Neural-network predictions for possibly hypothetical materials (not first-principles results).

With ML-r2SCAN+rVV10 and r2SCAN, we obtain for BeCaSn2As4 (I-4, #82) a largest clamped film e31f of 0.4 C/m².
Calculations on CsRe3Te4Br2 (P21/c, #14) with ML-r2SCAN with spin–orbit coupling yield a r2SCAN gap with the coupling of 1.1 eV.
Calculations on RbNbSi3O9 (P-6c2, #188) with ML-r2SCAN with spin–orbit coupling yield a valence spin splitting coefficient α of 0.063 eV Å.
Calculations on Y3Cu6Ga5 (Immm, #71) with ML-r2SCAN yield a resistivity times mean free path along best axis of 12 ×10⁻¹⁶ Ω m².
With ML-HSEsol, we obtain for Sr4ZrAs4 (P-43n) an estimated band gap with spin-orbit coupling of 2.0 eV.
Calculations on Sr2Hf7O16 (R-3, #148) with ML-r2SCAN shifted to the HSE06 gap yield a birefringence at 589 nm of 0.03.
Calculations on BaLi2TiMoO6 (Pnma, #62) with ML-r2SCAN+U shifted to the HSE06 gap yield a refractive index at 589 nm of 2.3.
With ML-r2SCAN, we obtain for Zr3La8Cu (R3m, #160) a log moment slope with log volume of 4.1.